Surrogate-model predictions

{"formula": "LaNi2(110)/CoSi2(110) junction", "xc": "estimated r2SCAN+rVV10", "work of separation W_sep [J m⁻²]": 3.6}
{"formula": "Fm-3m Mg2Sn(110) on P-3m1 Ba3MgNb2O9(11-20)", "xc": "estimated r2SCAN+rVV10", "work of separation W_sep [J m⁻²]": 1}